{"compound": "triclinic CeNbF6", "space_group": "P-1", "method": "ML-r2SCAN+U and HSE06", "highest polar longitudinal frequency [cm-1]": 614}
{"compound": "rhombohedral Li2Ca3Ta2O9", "space_group": "R32", "method": "ML-r2SCAN", "highest polar longitudinal frequency [cm-1]": 824}
{"compound": "monoclinic indium antimonate (InSbO4)", "space_group": "C2/c", "method": "ML-r2SCAN", "highest polar longitudinal frequency [cm-1]": 757}
{"compound": "triclinic MnNbF6", "space_group": "P-1", "method": "ML-r2SCAN+U and HSE06", "highest polar longitudinal frequency [cm-1]": 661}
{"compound": "SrZrSi2O7", "space_group": "C2", "method": "ML-r2SCAN", "highest polar longitudinal frequency [cm-1]": 1109}
{"compound": "Mg2Ge3O8", "space_group": "C2/m", "method": "ML-r2SCAN", "highest polar longitudinal frequency [cm-1]": 782}
{"compound": "monoclinic barium hexafluorophosphate (Ba(PF6)2)", "space_group": "P2_1/m", "method": "ML-r2SCAN and r2SCAN+rVV10", "highest polar longitudinal frequency [cm-1]": 988}
{"compound": "orthorhombic ordered BaMg1.5Cd0.5As1.5P0.5", "space_group": "Imm2", "method": "ML-r2SCAN and r2SCAN+rVV10", "highest polar longitudinal frequency [cm-1]": 348}
{"compound": "tetragonal ordered Zn0.5Hg0.5S", "space_group": "P-4m2", "method": "ML-r2SCAN", "highest polar longitudinal frequency [cm-1]": 315}
{"compound": "trigonal Gd6Ag4RuCl16", "space_group": "P-3m1", "method": "ML-r2SCAN+rVV10 and HSE06", "highest polar longitudinal frequency [cm-1]": 284}
{"compound": "hexagonal BaAs", "space_group": "P-62m", "method": "ML-r2SCAN and r2SCAN+rVV10", "highest polar longitudinal frequency [cm-1]": 193}
{"compound": "triclinic Ho2Ni(SO4)2(RuO3)2", "space_group": "P-1", "method": "ML-r2SCAN+U and HSE06", "highest polar longitudinal frequency [cm-1]": 1202}
{"compound": "tetragonal Ni6CdBaO8", "space_group": "P4/mmm", "method": "ML-r2SCAN", "highest polar longitudinal frequency [cm-1]": 607}
{"compound": "tetragonal Rb2CdO3", "space_group": "I4_1/a", "method": "ML-r2SCAN", "highest polar longitudinal frequency [cm-1]": 676}
{"compound": "monoclinic Sr2Ta3Ge3O14", "space_group": "P2", "method": "ML-r2SCAN", "highest polar longitudinal frequency [cm-1]": 917}
{"compound": "orthorhombic BaSc23Al7O46", "space_group": "Cmcm", "method": "ML-r2SCAN", "highest polar longitudinal frequency [cm-1]": 830}
{"compound": "trigonal WMo2O2Se4", "space_group": "P3m1", "method": "ML-r2SCAN+rVV10 and r2SCAN", "highest polar longitudinal frequency [cm-1]": 659}
{"compound": "monoclinic PbNbF7", "space_group": "P2_1/m", "method": "ML-r2SCAN", "highest polar longitudinal frequency [cm-1]": 689}
{"compound": "BaSrMgP2", "space_group": "Cmc21", "method": "ML-r2SCAN and r2SCAN+rVV10", "highest polar longitudinal frequency [cm-1]": 353}
{"compound": "hexagonal MgNi2F6", "space_group": "P6_3", "method": "ML-r2SCAN+U and HSE06", "highest polar longitudinal frequency [cm-1]": 573}
{"compound": "orthorhombic ordered Mg0.5Hg0.5Te", "space_group": "Pmc2_1", "method": "ML-r2SCAN", "highest polar longitudinal frequency [cm-1]": 273}
{"compound": "triclinic C9H16N2O3", "space_group": "P-1", "method": "ML-r2SCAN and r2SCAN+rVV10", "highest polar longitudinal frequency [cm-1]": 3365}
{"compound": "orthorhombic SiH5C2PO3", "space_group": "Cmm2", "method": "ML-r2SCAN and r2SCAN+rVV10", "highest polar longitudinal frequency [cm-1]": 3091}
{"compound": "monoclinic SnTe2S", "space_group": "P2_1/m", "method": "ML-r2SCAN+rVV10 and r2SCAN", "highest polar longitudinal frequency [cm-1]": 288}